Estimates, from a fitted model

For each compound: ML-estimated hardness [GPa]; ML-estimated volume per atom [Å³]; ML-estimated Debye temperature [K]; ML-estimated ΔH_f [eV/atom]; ML-estimated thermal conductivity [W/(m K)]
CsTiNdS4 2.3, 27.6, 220, -1.86, 0.78
YbMn2Bi2 1.8, 28.0, 170, -0.36, 2.9
V2.29Cr0.3Ti0.4018Pb0.0082O5 12, 10.41, 570, -2.66, 2.9
EuGa2GeSe6 3.2, 25.8, 210, -0.99, 0.9
Ti2.88Zr0.12SiC2 3.8, 12.12, 770, -0.91, 34
HgIr2S4 4.3, 18.71, 220, -0.42, 5.1
Ti0.03Nb0.97C [Fm-3m] 22, 11.05, 780, -0.73, 55
Dy0.8Ho0.2Fe2Ge2 4.5, 16.46, 340, -0.51, 5.7
Co0.95Cu0.05 1.8, 11.16, 450, 0.01, 110
Al2.5Ge0.5Ni2 [P-3m1] 10, 13.43, 500, -0.57, 52
BPt2 [I4/mcm] 7.2, 12.61, 250, -0.19, 36
Ti0.1Al0.9N [P63mc] 18, 10.61, 890, -1.63, 14
Ni0.6Co2.4C [Pnma] 8, 9.47, 430, 0.05, 13
CaTi6 2.4, 19.57, 370, 0.03, 14
KMnSmS3 1.8, 25.3, 250, -1.75, 1.5
MnFeVGe 7.2, 12.11, 500, -0.25, 14